- amorphous Al$_{0.71}$Y$_{0.18}$Hf$_{0.11}$O$_{0.86}$N$_{0.46}$: ML-r2SCAN (remark: a learned potential made the glass) total dielectric constant (electronic + ionic) 12.7
- amorphous Ta$_{2}$O$_{5}$-Ga$_{2}$O$_{3}$ (molar ratio 92:8): ML-r2SCAN (remark: a learned potential made the glass) total dielectric constant (electronic + ionic) 17.8
- amorphous Nb$_{2}$O$_{5}$–La$_{2}$O$_{3}$–SiO$_{2}$ (48.6 mol% Nb$_{2}$O$_{5}$, 31.5 mol% La$_{2}$O$_{3}$, 19.8 mol% SiO$_{2}$): ML-r2SCAN (remark: a learned potential made the glass) total dielectric constant (electronic + ionic) 20.3
- amorphous Se$_{74}$S$_{16}$C$_{10}$: ML-r2SCAN (remark: a learned potential made the glass) total dielectric constant (electronic + ionic) 7.08
- amorphous Si91Al6B3 oxide: ML-r2SCAN (remark: a learned potential made the glass) total dielectric constant (electronic + ionic) 3.87
- amorphous Zr$_{0.46}$La$_{0.21}$Si$_{0.17}$Ba$_{0.16}$O$_{0.55}$N$_{0.79}$: ML-r2SCAN (remark: a learned potential made the glass) total dielectric constant (electronic + ionic) 22.3
- amorphous Al$_{0.66}$Si$_{0.24}$Sc$_{0.1}$O$_{1.43}$N$_{0.12}$: ML-r2SCAN (remark: a learned potential made the glass) total dielectric constant (electronic + ionic) 8.5
- amorphous Fe39Y37Hf24 oxide: ML-r2SCAN (remark: a learned potential made the glass) total dielectric constant (electronic + ionic) 18.4
- amorphous Te$_{62}$Al$_{38}$: ML-r2SCAN (remark: a learned potential made the glass) total dielectric constant (electronic + ionic) 12.5
- amorphous Hf76Zr16Al8 oxide: ML-r2SCAN (remark: a learned potential made the glass) total dielectric constant (electronic + ionic) 19.3
- amorphous Ni95Zr5 oxide: ML-r2SCAN (remark: a learned potential made the glass) total dielectric constant (electronic + ionic) 13.2
- amorphous Al$_{2}$O$_{3}$-Ta$_{2}$O$_{5}$ (molar ratio 92:8): ML-r2SCAN (remark: a learned potential made the glass) total dielectric constant (electronic + ionic) 9.4